orthorhombic W2O3(PO4)2 [Pnma], As incorporated on the W sublattice / ML-HSE06 hybrid DFT (remark: further charges may be stable) / transition level above valence band (0/-1): 2.34 eV
monoclinic NaFeS2 [P21/c], Na on the Fe site / ML-HSE06 hybrid DFT (remark: further charges may be stable) / transition level above valence band (0/-1): 0.89 eV
Ba2HfO4 [I4/mmm], C on O's site / ML-HSE06 hybrid DFT (remark: further charges may be stable) / transition level above valence band (0/-1): 2.87 eV
monoclinic BaSi2 [C2/c], Al incorporated on the Si sublattice / ML-r2SCAN+rVV10 with HSE06 band edges (remark: further charges may be stable) / transition level above valence band (0/-1): 0.45 eV
trigonal Sr3Ga3SbSi2O14 [P321], Mn incorporated on the Ga sublattice / ML-r2SCAN with HSE06 band edges (remark: further charges may be stable) / transition level above valence band (0/-1): 3.94 eV
orthorhombic HfO2 [Pca21], Al incorporated on the Hf sublattice / ML-r2SCAN with HSE06 band edges (remark: further charges may be stable) / transition level above valence band (0/-1): 1.08 eV
monoclinic TmSbO4 [P2/c], Sb on the Tm site / ML-HSE06 hybrid DFT (remark: further charges may be stable; 4f levels left out) / transition level above valence band (0/-1): 4.34 eV
MgAu2O4 [I41/a], O vacancy / ML-HSE06 hybrid DFT (remark: further charges may be stable) / transition level above valence band (0/-1): 2.39 eV
triclinic NaInGe3Te4W6Se13 [P-1], vacant Te site / ML-HSE06 hybrid DFT (remark: further charges may be stable) / transition level above valence band (0/-1): 0.96 eV
trigonal Lu2SeS2 [P3121], Mg incorporated on the Lu sublattice / ML-HSE06 hybrid DFT (remark: further charges may be stable) / transition level above valence band (0/-1): 0.26 eV
half-Heusler ZrRhSb, vacant Sb site / ML-DD-RSH-CAM (remark: further charges may be stable) / transition level above valence band (0/-1): 0.79 eV
BaSr3C8S8N8 [Pmm2], interstitial N / ML-HSE06 hybrid DFT (remark: further charges may be stable) / transition level above valence band (0/-1): 2.14 eV
La2ScAlO6 [P21/c], Mg on La's site / ML-HSE06 hybrid DFT (remark: further charges may be stable) / transition level above valence band (0/-1): 0.55 eV
AgCd2AlS4 [I-42m], P on S's site / ML-r2SCAN with HSE06 band edges (remark: further charges may be stable) / transition level above valence band (0/-1): 1.27 eV
Be2SnGeAs4 [I-4], Ga on Sn's site / ML-r2SCAN with HSE06 band edges (remark: further charges may be stable) / transition level above valence band (0/-1): 0.02 eV
SmGd3In4O8 [C2/c], O on Gd's site / ML-HSE06 hybrid DFT (remark: further charges may be stable; 4f levels left out) / transition level above valence band (0/-1): 0.30 eV